compound & symmetry & system & theory & remark & result \\
\hline
BaSr$_2$GaO$_4$F & No. 140 & gallium-site tin & ML-r2SCAN with HSE06 band edges & further charges may be stable & ε(0/+) − E$_v$ 4.24 eV \\
amorphous TiO$_{1.33}$N$_{0.44}$ & - & - & ML-r2SCAN with HSE06's shift & a learned potential made the glass; this method failed a lab check & predicted Tauc gap energy E$_T$ 3.18 eV \\
amorphous La$_2$O$_3$–Al$_2$O$_3$–SiO$_2$ (41.2 mol% La$_2$O$_3$, 34.2 mol% Al$_2$O$_3$, 24.6 mol% SiO$_2$) & - & - & an ML model of a learned potential & - & density ρ 4.65 g/cc \\
Ca$_{0.5}$Sr$_{0.5}$SnO$_3$/KSb$_{0.5}$Nb$_{0.5}$O$_3$ heterojunction, pseudomorphic on KTaO$_3$(001) & - & - & an ML model of a dielectric-dependent hybrid + spin-orbit coupling & this method failed a lab check & VBM of Sr$_{0.5}$Ca$_{0.5}$SnO$_3$ relative to KNb$_{0.5}$Sb$_{0.5}$O$_3$ -0.31 eV \\
Nd$_3$AlO$_6$ & No. 36 & - & ML-r²SCAN & without LO-TO splitting & maximum zone-center phonon frequency (no LO-TO splitting) 736 cm⁻¹ \\
Ga$_4$Ge$_3$ & No. 12 & - & ML-r²SCAN & - & B$_0$ 61 GPa \\
TiO$_2$(100) (P4$_2$/mnm)/KZnF$_3$(100) heterojunction & - & - & ML-r2SCAN+rVV10 with HSE06 band edges & - & VBM of TiO$_2$ relative to KZnF$_3$ 1.35 eV \\
YPd$_2$Sn (10$\bar{1}$) surface & No. 11 & - & ML-r²SCAN & - & surface energy σ 1.13 J/m^2 \\